ML-r2SCAN+rVV10 with HSE06 band edges gives the ZnGa2O4 (111)/TiO2 (100) [P42/mnm] interface a valence band offset (ZnGa2O4 relative to TiO2) of 0.80 eV.

ML-r2SCAN+rVV10 with HSE06 band edges predicts that the AlN (10-10)/AlInAs2 (100) [zincblende (110)] interface has a valence band offset (AlN relative to AlInAs2) of -2.19 eV.

ML-r2SCAN+rVV10 with HSE06 band edges predicts that the PbS (100)/RbLuS2 (0001) interface has a valence band offset (PbS relative to RbLuS2) of -0.86 eV.

ML-r2SCAN+rVV10 with HSE06 band edges gives the Y2MoO6 (010)/MnPS3 (001) interface a valence band offset (Y2MoO6 relative to MnPS3) of -0.92 eV.

ML-r2SCAN+rVV10 with HSE06 band edges gives the BaS (100)/InSe (0001) [P-6m2] interface a valence band offset (BaS relative to InSe) of 0.46 eV.

ML-r2SCAN+rVV10 with HSE06 band edges predicts that the NaBr (110)/GaAs (100) interface, fit 2 has a valence band offset (NaBr relative to GaAs) of -2.87 eV.

ML-r2SCAN+rVV10 with HSE06 band edges gives the orthorhombic perovskite BaTiO3 (010)/MgS (100) interface, fit 2 a valence band offset (BaTiO3 relative to MgS) of -2.20 eV.

ML-r2SCAN+rVV10 with HSE06 band edges predicts that the MgMoO4 (110)/LaAsTe (100) interface has a valence band offset (MgMoO4 relative to LaAsTe) of -4.56 eV.

ML-r2SCAN+rVV10 with HSE06 band edges predicts that the tetragonal PbTiO3 (210)/trigonal Si3N4 (10-10) interface has a valence band offset (PbTiO3 relative to Si3N4) of -0.43 eV.

ML-r2SCAN+rVV10 with HSE06 band edges gives the KI (100)/SrMg2As2 (0001) interface a valence band offset (KI relative to SrMg2As2) of -2.54 eV.

ML-r2SCAN+rVV10 with HSE06 band edges predicts that the CaMg2As2 (10-11)/Rb2HgO2 (001) interface has a valence band offset (CaMg2As2 relative to Rb2HgO2) of 2.89 eV.

ML-r2SCAN+rVV10 with HSE06 band edges predicts that P212121 ZnO2H2(010) on R-3c CaCO3(10-14) has a valence band offset (ZnO2H2 relative to CaCO3) of -0.31 eV.

ML-r2SCAN+rVV10 with HSE06 band edges predicts that Pa-3 PtP2(100) on P21/m HfSe3(001) has a valence band offset (PtP2 relative to HfSe3) of -0.16 eV.

ML-r2SCAN+rVV10 with HSE06 band edges gives the HfSiO4 (101)/SrTe (100) interface a valence band offset (HfSiO4 relative to SrTe) of -3.47 eV.

ML-r2SCAN+rVV10 with HSE06 band edges gives the Na2Te (110)/SrGeTeO6 (0001) interface a valence band offset (Na2Te relative to SrGeTeO6) of 2.94 eV.

ML-r2SCAN+rVV10 with HSE06 band edges gives the KH (100)/NaCl (100) interface a valence band offset (KH relative to NaCl) of 2.27 eV.